Estimates for ideal, clean interfaces

hexagonal LiPd(0001) covered by monoclinic molybdenum dioxide (010) by ML-estimated r²SCAN+rVV10 => work of separation 2.6 J/m^2
Cmcm ZrTe5(010) on Pm-3m TbMg(100) by ML-estimated r²SCAN+rVV10 => work of separation 2.3 J/m^2
rutile cobalt(II) fluoride (100) covered by cubic V3Ge(100) by ML-estimated r²SCAN+rVV10 (remark: this method failed a lab check: work of separation) => work of separation 1.9 J/m^2
I4/m Ti5Te4(110) on Fm-3m Cu(110) by ML-estimated r²SCAN+rVV10 => work of separation 1.5 J/m^2
trigonal silica(10-11) covered by tetragonal CuAu(101) by ML-estimated r²SCAN+rVV10 (remark: this method failed a lab check: work of separation) => work of separation 1.7 J/m^2
half-Heusler DyNiSb(110) covered by tetragonal Th2N2Te(103) by ML-estimated r²SCAN+rVV10 => work of separation 1.2 J/m^2
rock-salt magnesium oxide (100) covered by tetragonal potassium uranate (001) by ML-estimated r²SCAN+rVV10 => work of separation 0.5 J/m^2
cubic TmMg(110) covered by tetragonal FeNi(001) by ML-estimated r²SCAN+rVV10 => work of separation 3.1 J/m^2
hexagonal titanium(0001) covered by monoclinic Pd7Se2(10-1) by ML-estimated r²SCAN+rVV10 => work of separation 4.6 J/m^2
cubic sodium bromide (110) covered by C15 LuIr2(110) by ML-estimated r²SCAN+rVV10 (remark: this method failed a lab check: work of separation) => work of separation 0.9 J/m^2
rhombohedral KDyS2(10-14) covered by chalcopyrite copper aluminum ditelluride (110) by ML-estimated r²SCAN+rVV10 => work of separation 0.5 J/m^2
tetragonal zirconia(001) covered by tetragonal tantalum dioxide (110) by ML-estimated r²SCAN+rVV10 (remark: this method failed a lab check: work of separation) => work of separation 1.9 J/m^2
cubic ZrMo2(110) covered by D03 LaMg3(100) by ML-estimated r²SCAN+rVV10 => work of separation 2.7 J/m^2
rhombohedral lithium cobalt oxide (0001) covered by tetragonal scandium phosphate (110) by ML-estimated r²SCAN+rVV10 => work of separation 0.9 J/m^2
rhombohedral CaPdF6(11-20) covered by tetragonal Rb2HgO2(001) by ML-estimated r²SCAN+rVV10 => work of separation 0.8 J/m^2
P4/mmm FeNi(001) on Fm-3m PbTe(110) by ML-estimated r²SCAN+rVV10 (remark: this method failed a lab check: work of separation) => work of separation 1.4 J/m^2
cubic TiIr3(111) covered by tetragonal Hf3Si2(110) by ML-estimated r²SCAN+rVV10 => work of separation 5.2 J/m^2
hexagonal SrCuAs(10-10) covered by bcc potassium(100) by ML-estimated r²SCAN+rVV10 (remark: this method failed a lab check: work of separation) => work of separation 0.5 J/m^2
Fm-3m Co(100) on Fm-3m CaS(100) by ML-estimated r²SCAN+rVV10 (remark: this method failed a lab check: work of separation) => work of separation 1.2 J/m^2
F-43m AlP(111)A on Fd-3m Si(111) by ML-estimated r²SCAN+rVV10 => work of separation 1.9 J/m^2
cubic NbRuSb(110) covered by bcc lithium(100) by ML-estimated r²SCAN+rVV10 (remark: this method failed a lab check: work of separation) => work of separation 2 J/m^2
antiperovskite Ti3AlN(100) covered by orthorhombic Hf3AlN(001) by ML-estimated r²SCAN+rVV10 => work of separation 3.5 J/m^2
orthorhombic nickel monosilicide (001) covered by orthorhombic chromium monoboride (021) by ML-estimated r²SCAN+rVV10 => work of separation 4.6 J/m^2
orthorhombic AuSn4(010) covered by cubic scandium trialuminide (100) by ML-estimated r²SCAN+rVV10 => work of separation 1.8 J/m^2